Estimates for ideal, clean interfaces

crystal	theory	remark	work of separation [J/m²]
Pm-3m RuAl(110) on P4/mbm Nb3Si2(110)	estimated r2SCAN+rVV10	-	4.59
cubic SrTl(110)/orthorhombic PdSi(101)	estimated r2SCAN+rVV10	-	1.95
cubic ZrW₂(100)/cubic Pt(110)	estimated r2SCAN+rVV10	-	6.47
orthorhombic Rb₂Se₃(110)/tetragonal TlInSe₂(100)	estimated r2SCAN+rVV10	-	0.37
LiGaO₂(100) (β-NaFeO2 structure)–Fe(110) interface	estimated r2SCAN+rVV10	this method failed a lab check: a work of adhesion's change between two substrates	2.04
hexagonal BaAg₅(0001)/cubic Ac(111)	estimated r2SCAN+rVV10	-	1.84
cubic LaMg(100)/cubic Co₂MnSi(111)	estimated r2SCAN+rVV10	-	3.24
cubic Pd(111)/cubic Li₂Se(111)	estimated r2SCAN+rVV10	this method failed a lab check: work of separation	1.13
tetragonal CuAl₂(101)/hexagonal Tm(10-10)	estimated r2SCAN+rVV10	-	2.93
orthorhombic BiInO₃(010)/orthorhombic SrN₆(011)	estimated r2SCAN+rVV10	-	1.03
tetragonal Sn(110)/orthorhombic Ag₃Sn(100)	estimated r2SCAN+rVV10	-	1.32
hexagonal Ti₂GaC(0001)/hexagonal Pt₂Si₃(0001)	estimated r2SCAN+rVV10	-	4.42
Im-3m Cs(100) on I4/mcm CuAl2(211)	estimated r2SCAN+rVV10	-	0.96
hexagonal Pm(0001)/monoclinic As₂Te₃(100)	estimated r2SCAN+rVV10	this method failed a lab check: work of separation	2.41
Si₃N₄(0001) (β-silicon nitride structure)–Ti(0001) interface	estimated r2SCAN+rVV10	this method failed its lab check	4.47
monoclinic TaSb₂(001)/hexagonal Zr(10-11)	estimated r2SCAN+rVV10	-	3.31
P63/mmc Ti3SiC2(0001) on P4bm Ba2TiSi2O8(110)	estimated r2SCAN+rVV10	this method failed a lab check: work of separation	2.32
cubic Th(100)/rhombohedral Y₂C(10-14)	estimated r2SCAN+rVV10	-	2.03
cubic LaPd₃(100)/cubic GaAs(110)	estimated r2SCAN+rVV10	this method failed a lab check: work of separation	2.01
Pnma ZrGe(010) on R-3m MgCN2(11-20)	estimated r2SCAN+rVV10	this method failed a lab check: work of separation	1.19
cubic TbMg(100)/cubic SrTe(100)	estimated r2SCAN+rVV10	this method failed a lab check: work of separation	0.91
cubic MgPd(100)/cubic BP(110)	estimated r2SCAN+rVV10	this method failed a lab check: work of separation	2.47
cubic Pd₃Sn(110)/cubic Cu₃TaS₄(110)	estimated r2SCAN+rVV10	this method failed a lab check: work of separation	1.46
P-62m Pd2Si(11-21) on R-3m NaScO2(0001)	estimated r2SCAN+rVV10	this method failed a lab check: work of separation	0.77